ML-r²SCAN+rVV10, from the Fermi surface predicts that LiMnTe2 (space group P-3m1) has a mean plasma frequency of 2.87 eV. ML-r²SCAN+rVV10 gives non-crystalline tantalum-silicon-nitrogen-oxygen (18 at.% Ta, 64 at.% Si, 8 at.% N and 10 at.% O, 2.223 g/cm3) (remark: a learned potential made the glass) a tensile modulus of 120 GPa. ML-GW (G0W0@r²SCAN) predicts that Cs2SrNb6Cl18 (space group R-3) has an estimated band gap of 2.30 eV. ML-r²SCAN gives CrTh2N2S2 (space group I4/mmm) a Drude plasma frequency of 2.59 eV. ML-r²SCAN+rVV10 predicts that Ge and Se on each other's sites in Sc4GeSe4 (space group C2/m) (charge: 0) has an energy cost of swapping two nearby atoms of 1.76 eV. ML-r²SCAN+rVV10 with HSE06 band edges gives Ti5Te4 (100) (I4/m) on BaAl2O4 (0001) (P6_322) (remark: this method failed a lab check) an electron barrier height of 1.48 eV. ML-r²SCAN and r²SCAN+rVV10 predicts that C7H8O2 (space group P1) has a static dielectric constant κ of 3.67. ML-r²SCAN gives the interface between PtRu and a-ZrO2 (remark: a learned potential made the glass; this method failed a lab check) an effective metal work function of 4.81 eV. ML-r²SCAN+rVV10 gives non-crystalline gallium-germanium-tellurium (8 at.% Ga, 50 at.% Ge and 42 at.% Te) (remark: a learned potential made the glass) a per-atom formation energy of 0.02 eV per atom. ML-r²SCAN predicts that Bi6MoS3O9 (space group P-1) has a shear modulus G of 25.6 GPa. ML-r²SCAN+rVV10 predicts that amorphous B39Sc32Zr29 oxide (remark: a learned potential made the glass) has a ρ of 3.84 g/cm3. ML-r²SCAN predicts that the (131) surface of HfFe2Bi3 intermetallic (space group Cmcm) has a WF of 4.24 eV. ML-DD-RSH-CAM with spin-orbit coupling gives K3NaTa4O12 (potassium sodium tantalum oxide) (space group R3m) an estimated band gap of 4.78 eV. ML-r²SCAN predicts that Ag2Mg3Cl8 (silver magnesium chloride) (space group P2_1) has an electronic dielectric permittivity ε_el (r2SCAN meta-GGA) of 3.00. ML-r²SCAN+rVV10 with HSE06 band edges gives Os (0001)/LiCl (001) (rock salt structure) an electron barrier height of 4.29 eV. ML-r²SCAN predicts that CaLaY3Ge3O13 (space group P63) has an estimated band gap of 4.64 eV.